| Crystal | Symmetry | System | Theory | Remark | Result |
|---|---|---|---|---|---|
| Sr6SeO5 | C2/m | Fe on Sr's site, in the growth that favours it most | ML-r2SCAN+rVV10 with HSE06 band edges | further charges may be stable | formation energy with Fermi level at valence band top (charge +2) -0.85 eV |
| Pt3Mo3Zn2Nb5Ti | P-3m1, #164 | - | ML-DFT-r2SCAN | - | lead of parallel spins over the best other order 0 meV per magnetic atom |